Estimated by a model fitted to DFT

BaMoO3(110) [Pm-3m] grown on KAuO2(010) [Pmmm]; estimated r2SCAN+rVV10 (remark: this method failed a lab check: work of separation); separation work: 0.28 J/m2
In(101) [I4/mmm] grown on MgCu2(100) [Fd-3m]; estimated r2SCAN+rVV10; separation work: 2.04 J/m2
Sr(001)/GaPO4(01−12) (berlinite type); estimated r2SCAN+rVV10 (remark: this method failed a lab check: a work of adhesion's change between two substrates); ideal work of separation (W_sep): 2.19 J/m2
RuAl(110)/KTaO3(110) (cubic perovskite type); estimated r2SCAN+rVV10 (remark: this method failed a lab check: a work of adhesion's change between two substrates); ideal work of separation (W_sep): 0.98 J/m2
Co2AlSi2(0001) [P-3m1] grown on AgCuS(100) [Cmcm]; estimated r2SCAN+rVV10 (remark: this method failed a lab check: work of separation); separation work: 1.62 J/m2
Pd3Te2(010) [Cmcm] grown on Zr3O(10-11) [R-3c]; estimated r2SCAN+rVV10; separation work: 3.38 J/m2
ThNi2(10-11) [P6/mmm] grown on Ru(0001) [P6_3/mmc]; estimated r2SCAN+rVV10; separation work: 4 J/m2
P-4m2 AlInP2(001) [zincblende (100)] on Pnma LaYO3(100); estimated r2SCAN+rVV10; separation work: 1.02 J/m2
P-6m2 NbN(10-10) on P63/mmc Ti3Al(10-10); estimated r2SCAN+rVV10; separation work: 4.07 J/m2
Bi(0001)/KCl(001) (rock salt type); estimated r2SCAN+rVV10 (remark: this method failed a lab check: a work of adhesion's change between two substrates); ideal work of separation (W_sep): 0.19 J/m2
Pm-3m ScAl3(100) on Cmcm ZrSi(010); estimated r2SCAN+rVV10; separation work: 2.65 J/m2
Ga7Te10(01-12) [R32] grown on Dy2O3(110) [Ia-3]; estimated r2SCAN+rVV10; separation work: 0.71 J/m2
LuIr2(110) [Fd-3m] grown on NaBr(110) [Fm-3m]; estimated r2SCAN+rVV10 (remark: this method failed a lab check: work of separation); separation work: 0.85 J/m2
AuZn(110) [Pm-3m] grown on Nb(110) [Im-3m]; estimated r2SCAN+rVV10; separation work: 3.52 J/m2
CrB(010) [Cmcm] grown on LuMg(100) [Pm-3m]; estimated r2SCAN+rVV10; separation work: 3.37 J/m2
Na2PtO2(010) [Immm] grown on PbClF(001) [P4/nmm]; estimated r2SCAN+rVV10; separation work: 0.69 J/m2